Rough figures, taken from calculations and perturbed at random

Formula; Space group; System; Method; Remark; Result
3C-SiC; -; Si monovacancy and one C atom in place of a host Si atom side by side; approximate HSE06; "C_Si–v_Si can rearrange into a lower defect; v_Si can rearrange into a lower defect"; binding energy for C_Si(0) + v_Si(0) → C_Si–v_Si(0) 0.48 eV
wurtzite GaN; -; Cd on the Ga sublattice adjacent to an extra Ga atom between lattice sites; approximate HSE06; -; binding energy (positive if they attract) (between neutral defects) 4.34 eV
alpha-Al2O3; R-3c; substitutional Hf on the Al site immediately neighbouring La on the Al sublattice; approximate HSE06; -; complex binding energy for total charge 0 0.57 eV
monoclinic HfO2; -; S on O's site next to Ta on Hf's site; approximate HSE06; a level of S_O–Ta_Hf may be missing; binding energy associated with S_O(0) + Ta_Hf(+1) → S_O–Ta_Hf(+1) -0.31 eV
alpha-quartz GeO2; P3121; one P atom in place of a host Ge atom and substitutional Al on the Ge site on neighbouring sites; approximate HSE06; -; pair binding energy (Al_Ge(0) + P_Ge(+1) → Al_Ge–P_Ge(+1)) 0.3 eV
α-quartz SiO2; -; 1NN complex of Al occupying one Si site with a single B atom replacing Si; approximate HSE06; -; pair binding energy at total charge -2 -1.47 eV